Predictions of a model fitted to DFT (not simulated directly)

We ran ML-r2SCAN+rVV10 on GaTe monolayer in contact with NbC (100) and found that its Wad (unrelaxed) is 0.52 J m-2.
We ran ML-r2SCAN+rVV10 on WSe₂ monolayer in contact with NbSe₂ and found that its Wad (unrelaxed) is 0.32 J m-2.
We ran ML-r2SCAN+rVV10 on Bi₂Te₃ monolayer in contact with Mo (111) and found that its Wad (unrelaxed) is 2.90 J m-2.
We ran ML-r2SCAN+rVV10 on WSi₂N₄ monolayer in contact with PtTe and found that its Wad (unrelaxed) is 0.30 J m-2.
We ran ML-r2SCAN+rVV10 on monolayer h-BN on VS2 and found that its Wad (unrelaxed) is 0.30 J m-2.
We ran ML-r2SCAN+rVV10 on GaS monolayer in contact with Co (0001) and found that its Wad (unrelaxed) is 0.85 J m-2.
When monolayer InSe on MoSi2(110) is calculated with ML-r2SCAN+rVV10, the Wad (unrelaxed) is 0.79 J m-2.
When GaSe monolayer in contact with PdBi₂ is calculated with ML-r2SCAN+rVV10, the Wad (unrelaxed) is 0.27 J m-2.
When GaTe monolayer in contact with TiC (100) is calculated with ML-r2SCAN+rVV10, the Wad (unrelaxed) is 0.36 J m-2.
When SnS₂ monolayer in contact with Mg (0001) is calculated with ML-r2SCAN+rVV10, the Wad (unrelaxed) is 7.94 J m-2.
We ran ML-r2SCAN+rVV10 on α-In₂Se₃ monolayer (octahedral In down) in contact with NiSi₂ (111) and found that its Wad (unrelaxed) is 0.80 J m-2.
We ran ML-r2SCAN+rVV10 on HfS₂ monolayer in contact with Ta (110) and found that its Wad (unrelaxed) is 2.54 J m-2.
We ran ML-r2SCAN+rVV10 on monolayer Bi2Te3 on NbN(100) and found that its Wad (unrelaxed) is 1.02 J m-2.
We ran ML-r2SCAN+rVV10 on ZrS₂ monolayer in contact with Mo (110) and found that its Wad (unrelaxed) is 2.50 J m-2.
We ran ML-r2SCAN+rVV10 on arsenene monolayer in contact with Ir (111) and found that its Wad (unrelaxed) is 1.99 J m-2.
We ran ML-r2SCAN+rVV10 on antimonene monolayer in contact with MoSi₂ (110) and found that its Wad (unrelaxed) is 1.38 J m-2.